C3Y4 (space group I-43d) by ML-r2SCAN meta-GGA → conduction-band effective mass 0.34 mₑ